Estimates for ideal, clean interfaces

{"formula": "cubic ErMg(100)/orthorhombic YF₃(010) interface", "xc": "ML-r²SCAN+rVV10", "remark": "this method failed a lab check: work of separation", "work of separation [J/m²]": 0.97}
{"formula": "cubic TmAu(111)/tetragonal TaO₂(101) interface", "xc": "ML-r²SCAN+rVV10", "work of separation [J/m²]": 2.28}
{"formula": "cubic InTe(111)/hexagonal Hf₅Ge₃(10-11) interface", "xc": "ML-r²SCAN+rVV10", "work of separation [J/m²]": 2.18}
{"formula": "tetragonal MnGa(001)/tetragonal Hf₂Ge(101) interface", "xc": "ML-r²SCAN+rVV10", "work of separation [J/m²]": 3.24}
{"formula": "Be(0001) on a Ti-terminated orthorhombic perovskite-structured CaTiO₃(010) substrate", "xc": "ML-r²SCAN+rVV10", "remark": "this method failed a lab check: a work of adhesion's change between two substrates", "work of separation [J/m²]": 1.55}
{"formula": "Pnma Ni2Ge(100) on Ibam V6Si5(010)", "xc": "ML-r²SCAN+rVV10", "work of separation [J/m²]": 3.83}
{"formula": "cubic YN(100)/rhombohedral Al₂O₃(0001) interface", "xc": "ML-r²SCAN+rVV10", "work of separation [J/m²]": 1.88}
{"formula": "Pm-3n V3Sb(100) on Fm-3m Pb(100)", "xc": "ML-r²SCAN+rVV10", "work of separation [J/m²]": 1.98}
{"formula": "Fd-3m LaPt2(110) on P42/mnm IrO2(100)", "xc": "ML-r²SCAN+rVV10", "work of separation [J/m²]": 3.31}
{"formula": "tetragonal Hf₂Ge(101)/tetragonal Zr₂Si(101) interface", "xc": "ML-r²SCAN+rVV10", "work of separation [J/m²]": 3.82}
{"formula": "hexagonal SrPd₅(0001)/tetragonal IrO₂(110) interface", "xc": "ML-r²SCAN+rVV10", "work of separation [J/m²]": 2.39}
{"formula": "tetragonal Ta₂B(001)/hexagonal CuScO₂(11-22) interface", "xc": "ML-r²SCAN+rVV10", "remark": "this method failed a lab check: work of separation", "work of separation [J/m²]": 2.98}
{"formula": "Pd(001) on a Sn-terminated orthorhombic perovskite-structured SrSnO₃(010) substrate", "xc": "ML-r²SCAN+rVV10", "remark": "this method failed a lab check: a work of adhesion's change between two substrates", "work of separation [J/m²]": 1.87}
{"formula": "orthorhombic Sr₂SnS₄(100)/cubic HfO₂(110) interface", "xc": "ML-r²SCAN+rVV10", "work of separation [J/m²]": 0.86}
{"formula": "Pm-3m ScPd3(110) on C2/c ZrMo2O8(001)", "xc": "ML-r²SCAN+rVV10", "remark": "this method failed a lab check: work of separation", "work of separation [J/m²]": 1.83}
{"formula": "hexagonal YCo₅(10-10)/hexagonal Ru(10-10) interface", "xc": "ML-r²SCAN+rVV10", "work of separation [J/m²]": 4.5}
{"formula": "Ir(001) on a V-terminated 211 MAX-structured V₂AlC(0001) substrate", "xc": "ML-r²SCAN+rVV10", "remark": "this method has passed no lab check, and failed one on pairs that react", "work of separation [J/m²]": 6.6}
{"formula": "cubic ZnAl₂O₄(100)/cubic ScF₃(100) interface", "xc": "ML-r²SCAN+rVV10", "work of separation [J/m²]": 2.49}
{"formula": "cubic Fe(100)/cubic LaMg₃(100) interface", "xc": "ML-r²SCAN+rVV10", "work of separation [J/m²]": 2.67}
{"formula": "orthorhombic FeAl₃Si₂(001)/monoclinic ZrTe₃(001) interface", "xc": "ML-r²SCAN+rVV10", "work of separation [J/m²]": 0.97}
{"formula": "F-43m AlP(100) on Amm2 KNbO3(100)", "xc": "ML-r²SCAN+rVV10", "work of separation [J/m²]": 1.07}
{"formula": "rhombohedral PdCoO₂(0001)/tetragonal AgYTe₂(001) interface", "xc": "ML-r²SCAN+rVV10", "remark": "this method failed a lab check: work of separation", "work of separation [J/m²]": 2.33}
{"formula": "P-6m2 MoP(10-11) on Pm-3m Cu3Au(110)", "xc": "ML-r²SCAN+rVV10", "work of separation [J/m²]": 3.06}
{"formula": "P4/mmm MnPt(001) on Fm-3m Au(110)", "xc": "ML-r²SCAN+rVV10", "work of separation [J/m²]": 3.44}
{"formula": "R-3c LaCuO3(10-14) on Pna21 MgSiN2(010)", "xc": "ML-r²SCAN+rVV10", "remark": "this method failed a lab check: work of separation", "work of separation [J/m²]": 2.17}
{"formula": "I4/mmm Mn2Au(001) on R-3m La2GeI2(0001)", "xc": "ML-r²SCAN+rVV10", "remark": "this method failed a lab check: work of separation", "work of separation [J/m²]": 0.42}
{"formula": "cubic PbS(111)/monoclinic Lu₂Si₂O₇(110) interface", "xc": "ML-r²SCAN+rVV10", "work of separation [J/m²]": 0.37}
{"formula": "I4/mmm Mn2Au(001) on Pnma Ba3GeO(010)", "xc": "ML-r²SCAN+rVV10", "remark": "this method failed a lab check: work of separation", "work of separation [J/m²]": 1.12}
{"formula": "orthorhombic ZrTe₅(010)/hexagonal PtSb(10-11) interface", "xc": "ML-r²SCAN+rVV10", "work of separation [J/m²]": 0.84}
{"formula": "hexagonal YSi₂(11-20)/cubic Au(100) interface", "xc": "ML-r²SCAN+rVV10", "work of separation [J/m²]": 2.22}
{"formula": "P63/mmc Ti(10-10) on Pnma ZrGe(001)", "xc": "ML-r²SCAN+rVV10", "work of separation [J/m²]": 3.21}
{"formula": "Bi(0001) on a Si₃N₄(10−10) (α-silicon nitride type) substrate", "xc": "ML-r²SCAN+rVV10", "remark": "this method failed its lab check", "work of separation [J/m²]": 0.66}